Hf3Zr5NbFe11As (space group I-42m) / ML-r²SCAN / transverse sound velocity 2.8 km/s
Sr3Zn2In2SbIr (space group P-1, no. 2) / ML-r²SCAN / net magnetic moment μ 0.00 μ_B/atom
CoTa3S6 (space group P6322) / ML-r²SCAN / bulk modulus 87 GPa
Hf3Ni4As4 (space group I-42m, no. 121) / ML-r²SCAN / estimated hydrostatic deformation potential of the gap (dE_g/dlnV) -0.3 eV